Estimates for ideal, clean interfaces

## Pm-3m Ni3Si(100) on Fm-3m LiI(100)
ML-r2SCAN+rVV10 results
remark: this method failed a lab check: work of separation
work of separation: 0.95 J m⁻²

## film of Zn(0001) on SrMg(111)
ML-r2SCAN+rVV10 results
work of separation: 1.49 J m⁻²

## film of Pt6Si5(001) on PdSe2(001)
ML-r2SCAN+rVV10 results
remark: this method failed a lab check: work of separation
work of separation: 1.1 J m⁻²

## F-43m AgI(110) on Immm LiC(101)
ML-r2SCAN+rVV10 results
work of separation: 0.35 J m⁻²

## film of ZrTe2(0001) on Ta5N6(0001)
ML-r2SCAN+rVV10 results
work of separation: 1.78 J m⁻²

## film of Co2B(211) on NbB(010)
ML-r2SCAN+rVV10 results
work of separation: 5.1 J m⁻²

## film of Li(110) on Sr3SiO(010)
ML-r2SCAN+rVV10 results
remark: this method failed a lab check: work of separation
work of separation: 1.02 J m⁻²

## P6/mmm TiB2(0001) on Fm-3m La(100)
ML-r2SCAN+rVV10 results
work of separation: 4.04 J m⁻²

## film of Al(111) on ZrB2(11-20)
ML-r2SCAN+rVV10 results
work of separation: 3.27 J m⁻²

## OsO2(110)–Pt3Sn(111) interface
ML-r2SCAN+rVV10 results
remark: this method has passed no lab check, and failed one on pairs that react
work of separation: 2.11 J m⁻²

## film of LaPb3(110) on Nb3S4(10-10)
ML-r2SCAN+rVV10 results
work of separation: 1.65 J m⁻²

## film of TiSb2(112) on SnWO4(010)
ML-r2SCAN+rVV10 results
remark: this method failed a lab check: work of separation
work of separation: 0.59 J m⁻²

## Pmmn Cu3Ge(001) on Pnma BaCu2S2(100)
ML-r2SCAN+rVV10 results
remark: this method failed a lab check: work of separation
work of separation: 1.8 J m⁻²

## film of Hf5Ge3(0001) on Co2MnSi(111)
ML-r2SCAN+rVV10 results
work of separation: 4.26 J m⁻²

## Sr(001) on Ti-ended Ti5Si3(10−11) (Mn5Si3 structure)
ML-r2SCAN+rVV10 results
remark: this method has passed no lab check, and failed one on pairs that react
work of separation: 1.68 J m⁻²

## film of AuI(001) on SrWO4(001)
ML-r2SCAN+rVV10 results
work of separation: 0.24 J m⁻²

## film of W2B(211) on ThN(100)
ML-r2SCAN+rVV10 results
work of separation: 2.89 J m⁻²

## film of SrTl(111) on Ni3Ge(110)
ML-r2SCAN+rVV10 results
work of separation: 2.48 J m⁻²

## P63/mcm Nb5N6(0001) on R-3c Ga2O3(10-11)
ML-r2SCAN+rVV10 results
remark: this method failed a lab check: work of separation
work of separation: 2.78 J m⁻²

## film of PtIn2(110) on LaSb(100)
ML-r2SCAN+rVV10 results
work of separation: 1.28 J m⁻²

## film of NbPd3(001) on ZrAl3(101)
ML-r2SCAN+rVV10 results
work of separation: 4 J m⁻²

## film of Nb2AlC(0001) on Nb2GaC(0001)
ML-r2SCAN+rVV10 results
work of separation: 5.78 J m⁻²

## film of Na(100) on Fe3Al(110)
ML-r2SCAN+rVV10 results
work of separation: 1.06 J m⁻²

## OsO2(110)–CuPd(110) interface
ML-r2SCAN+rVV10 results
remark: this method has passed no lab check, and failed one on pairs that react
work of separation: 1.87 J m⁻²